Within ML-HSE06, a phosphorus-on-lanthanum antisite defect in Ca3LaP3 (#198) (remark: further charges may be stable) is found to have a transition level above valence band (+1/0) of 0.55 eV.
Substitutional bromine on the sulfur site in CaB4S7 (#31) was studied in ML-HSE06 (remark: further charges may be stable), where its transition level above valence band (+1/0) equals 2.84 eV.
Substitutional fluorine on the oxygen site in CaLaAlSiO6 (#216) was studied in ML-r2SCAN+rVV10 with HSE06 band edges (remark: further charges may be stable), where its transition level above valence band (+1/0) equals 5.69 eV.
Within ML-DD-RSH-CAM, substitutional zirconium on the scandium site in BiScO4 (#65) (remark: further charges may be stable) is found to have a transition level above valence band (+1/0) of 2.68 eV.
A silver-on-sulfur antisite defect in AgCuInGaS4 (#82) was studied in ML-r2SCAN+rVV10 with HSE06 band edges (remark: further charges may be stable), where its transition level above valence band (+1/0) equals 1.18 eV.
A magnesium-on-calcium antisite defect in LiCaLuMg3N4 (#11) was studied in ML-DD-RSH-CAM (remark: further charges may be stable), where its transition level above valence band (+1/0) equals 0.29 eV.
Cr on Ga's site in Ga3AlO6 (R-3) was studied in ML-r2SCAN with HSE06 band edges (remark: further charges may be stable), where its transition level above valence band (+1/0) equals 1.97 eV.
Within ML-HSE06, Cl on O's site in C19H20O (Cmc21) (remark: further charges may be stable) is found to have a transition level above valence band (+1/0) of 0.85 eV.
Within ML-HSE06, substitutional carbon on the tin site in orthorhombic dicalcium stannide (remark: further charges may be stable) is found to have a transition level above valence band (+1/0) of 0.03 eV.
Substitutional fluorine on the selenium site in Mg2TeSe (#156) was studied in ML-r2SCAN+rVV10 with HSE06 band edges (remark: further charges may be stable), where its transition level above valence band (+1/0) equals 2.21 eV.
A germanium-on-selenium antisite defect in Ag2MgGeSe4 (#82) was studied in ML-HSE06 (remark: further charges may be stable), where its transition level above valence band (+1/0) equals 0.48 eV.
Within ML-HSE06, interstitial O in La3O3(BO3) (P-3) (remark: further charges may be stable) is found to have a transition level above valence band (+1/0) of 0.53 eV.
A vacant arsenic site in Rb6AlGa6Sb2As7 (#11) was studied in ML-r2SCAN with HSE06 band edges (remark: further charges may be stable), where its transition level above valence band (+1/0) equals 0.62 eV.
Substitutional phosphorus on the aluminum site in Ba6Al2Se9 (#87) was studied in ML-r2SCAN with HSE06 band edges (remark: further charges may be stable), where its transition level above valence band (+1/0) equals 1.23 eV.
Within ML-HSE06, hydrogen at an interstitial site in zinc(II) carbonate (#167) (remark: further charges may be stable) is found to have a transition level above valence band (+1/0) of 3.74 eV.
A native sodium interstitial in NaLiSi2 (#164) was studied in ML-r2SCAN with HSE06 band edges (remark: further charges may be stable), where its transition level above valence band (+1/0) equals 0.70 eV.
Substitutional aluminum on the zinc site in CdZn3O4 (#12) was studied in ML-r2SCAN with HSE06 band edges (remark: further charges may be stable), where its transition level above valence band (+1/0) equals 1.87 eV.
Within ML-r2SCAN with HSE06 band edges, a vacant oxygen site in K3Zn2SbO6 (#12) (remark: further charges may be stable) is found to have a transition level above valence band (+1/0) of 2.45 eV.
Within ML-HSE06, hydrogen at an interstitial site in NaSb3AsAuO12 (#5) (remark: further charges may be stable) is found to have a transition level above valence band (+1/0) of 2.39 eV.
Within ML-r2SCAN with HSE06 band edges, substitutional iodine on the fluorine site in MgZnGePdF12 (#2) (remark: further charges may be stable) is found to have a transition level above valence band (+1/0) of 1.98 eV.
Within ML-r2SCAN with HSE06 band edges, substitutional aluminum on the magnesium site in BaMg2Cl6 (#162) (remark: further charges may be stable) is found to have a transition level above valence band (+1/0) of 5.33 eV.
A vacant hydrogen site in SrHI3O9 (#14) was studied in ML-HSE06 (remark: further charges may be stable), where its transition level above valence band (+1/0) equals 0.87 eV.
Within ML-DD-RSH-CAM, substitutional chlorine on the oxygen site in LiAg2VO4 (#20) (remark: further charges may be stable) is found to have a transition level above valence band (+1/0) of 1.42 eV.
Substitutional chlorine on the oxygen site in Na14Cd2O9 (#147) was studied in ML-HSE06 (remark: further charges may be stable), where its transition level above valence band (+1/0) equals 2.82 eV.
Within ML-DD-RSH-CAM, substitutional tellurium on the bismuth site in Ca2BiV3O11 (#2) (remark: further charges may be stable) is found to have a transition level above valence band (+1/0) of 3.26 eV.
Hydrogen at an interstitial site in alumotantite (aluminum orthotantalate) was studied in ML-r2SCAN with HSE06 band edges (remark: further charges may be stable), where its transition level above valence band (+1/0) equals 4.45 eV.
Within ML-HSE06, substitutional phosphorus on the arsenic site in boron monoarsenide (#186) (remark: further charges may be stable) is found to have a transition level above valence band (+1/0) of 0.01 eV.
Substitutional titanium on the scandium site in scandium(III) fluoride (#221) was studied in ML-HSE06 (remark: further charges may be stable), where its transition level above valence band (+1/0) equals 5.45 eV.
Within ML-r2SCAN with HSE06 band edges, Nb on Ti's site in Au2Ti2O7 (C2/m) (remark: further charges may be stable) is found to have a transition level above valence band (+1/0) of 2.39 eV.
Within ML-DD-RSH-CAM, substitutional silicon on the aluminum site in Ba3Al2P4 (#15) (remark: further charges may be stable) is found to have a transition level above valence band (+1/0) of 1.83 eV.
Within ML-r2SCAN with HSE06 band edges, S on P's site in MgSiP2 (Pna21) (remark: further charges may be stable) is found to have a transition level above valence band (+1/0) of 1.85 eV.
Substitutional vanadium on the gallium site in In7GaO12 (#15) was studied in ML-DD-RSH-CAM (remark: further charges may be stable), where its transition level above valence band (+1/0) equals 2.60 eV.